Machine-learning estimates for real and hypothetical materials.

We ran ML-r2SCAN+rVV10 on the Si-terminated trimolybdenum silicide (110) (A15 type)/scandium(0001) interface (remark: this method failed a lab check) and found that its work of separation is 3.7 J/m2.
We ran ML-r2SCAN+rVV10 on the yttrium diboride (10−11) (aluminium diboride type)/iridium(001) interface (remark: this method failed a lab check) and found that its work of separation is 4.6 J/m2.
When the ditungsten carbide (111) (ζ-Fe2N type)/ruthenium(0001) interface is calculated with ML-r2SCAN+rVV10 (remark: this method failed a lab check), the work of separation is 4.4 J/m2.
When the Sr-terminated strontium hafnate (010) (orthorhombic perovskite type)/AgMg(110) interface is calculated with ML-r2SCAN+rVV10 (remark: this method failed a lab check), the work of separation is 0.8 J/m2.
We ran ML-r2SCAN+rVV10 on the antimony trioxide (100) (valentinite type)/antimony(0001) interface (remark: this method failed a lab check) and found that its work of separation is 0.2 J/m2.
When the lanthanum scandate (010) (orthorhombic perovskite type)/strontium(111) interface is calculated with ML-r2SCAN+rVV10 (remark: this method failed a lab check), the work of separation is 1.9 J/m2.
We ran ML-r2SCAN+rVV10 on the B-terminated hafnium diboride (0001) (aluminium diboride type)/aluminum(001) interface (remark: this method failed a lab check) and found that its work of separation is 3.6 J/m2.
We ran ML-r2SCAN+rVV10 on Ni(111) on LiGaO2(010) (β-NaFeO2 structure) (remark: this method failed a lab check) and found that its work of separation is 1.6 J/m2.
When Pd(111) on TaSi2(10−11) (C40 structure) is calculated with ML-r2SCAN+rVV10 (remark: this method failed a lab check), the work of separation is 4.4 J/m2.
We ran ML-r2SCAN+rVV10 on the yttrium orthoaluminate (100) (orthorhombic perovskite type)/iron(110) interface (remark: this method failed a lab check) and found that its work of separation is 1.7 J/m2.
We ran ML-r2SCAN+rVV10 on the BaO-terminated barium stannate (001) (cubic perovskite type)/Cu<sub>3</sub>Au(111) interface (remark: this method failed a lab check) and found that its work of separation is 0.7 J/m2.
We ran ML-r2SCAN+rVV10 on the Pd-terminated PdCoO<sub>2</sub>(0001) (delafossite type)/lead(111) interface (remark: this method failed a lab check) and found that its work of separation is 3.2 J/m2.
When In(101) on MoSi2(001) (molybdenum disilicide structure) is calculated with ML-r2SCAN+rVV10 (remark: this method failed a lab check), the work of separation is 1.7 J/m2.
We ran ML-r2SCAN+rVV10 on the beryllium aluminate (100) (olivine type)/gallium(010) interface (remark: this method failed a lab check) and found that its work of separation is 1.4 J/m2.
When the Sn-terminated titanium tin carbide (0001) (211 MAX type)/palladium(001) interface is calculated with ML-r2SCAN+rVV10 (remark: this method failed a lab check), the work of separation is 3.7 J/m2.
We ran ML-r2SCAN+rVV10 on the lanthanum oxybromide (001) (matlockite type)/titanium(0001) interface (remark: this method failed a lab check) and found that its work of separation is 0.8 J/m2.
When the ruthenium dioxide (100) (rutile type)/palladium(111) interface is calculated with ML-r2SCAN+rVV10 (remark: this method failed a lab check), the work of separation is 1.8 J/m2.
We ran ML-r2SCAN+rVV10 on the Ti-terminated calcium titanate (010) (orthorhombic perovskite type)/osmium(0001) interface (remark: this method failed a lab check) and found that its work of separation is 1.8 J/m2.
When the Si-terminated ruthenium monosilicide (111) (caesium chloride type)/CuZn(110) interface is calculated with ML-r2SCAN+rVV10 (remark: this method failed a lab check), the work of separation is 2.6 J/m2.
When Ni(111) on OsB2(110) (ruthenium diboride structure) is calculated with ML-r2SCAN+rVV10 (remark: this method failed a lab check), the work of separation is 4.3 J/m2.
We ran ML-r2SCAN+rVV10 on Rh(111) on LaOBr(001) (matlockite structure) (remark: this method failed a lab check) and found that its work of separation is 0.6 J/m2.
We ran ML-r2SCAN+rVV10 on the molybdenum disilicide (110) (molybdenum disilicide type)/niobium(110) interface (remark: this method failed a lab check) and found that its work of separation is 4.6 J/m2.
When the C-terminated Ti<sub>3</sub>AlC(001) (antiperovskite type)/ruthenium aluminide (110) interface is calculated with ML-r2SCAN+rVV10 (remark: this method failed a lab check), the work of separation is 4.1 J/m2.
When the Ti-terminated titanium diboride (0001) (aluminium diboride type)/silver(111) interface is calculated with ML-r2SCAN+rVV10 (remark: this method failed a lab check), the work of separation is 3.4 J/m2.
When the silica(0001) (quartz structure)/lithium(110) interface is calculated with ML-r2SCAN+rVV10 (remark: this method failed a lab check), the work of separation is 0.2 J/m2.
We ran ML-r2SCAN+rVV10 on the carbon(0001) (graphite structure)/beryllium(0001) interface (remark: this method failed a lab check) and found that its work of separation is 0.3 J/m2.
We ran ML-r2SCAN+rVV10 on the gallium oxide (0001) (corundum structure)/osmium(0001) interface (remark: this method failed a lab check) and found that its work of separation is 1.4 J/m2.
We ran ML-r2SCAN+rVV10 on the tin dioxide (101) (rutile type)/sodium(110) interface (remark: this method failed a lab check) and found that its work of separation is 2.0 J/m2.
We ran ML-r2SCAN+rVV10 on the Ta-terminated ditantalum boride (001) (CuAl2 type)/bismuth(0001) interface (remark: this method failed a lab check) and found that its work of separation is 2.0 J/m2.
When the Ca-terminated calcium zirconate (010) (orthorhombic perovskite type)/titanium nitride (001) interface is calculated with ML-r2SCAN+rVV10 (remark: this method failed a lab check), the work of separation is 1.1 J/m2.
We ran ML-r2SCAN+rVV10 on TiN(001) on TiSi(001) (FeB structure) (remark: this method failed a lab check) and found that its work of separation is 1.7 J/m2.
We ran ML-r2SCAN+rVV10 on the TiSi-terminated pentatitanium trisilicide (0001) (Mn5Si3 type)/AgMg(110) interface (remark: this method failed a lab check) and found that its work of separation is 2.1 J/m2.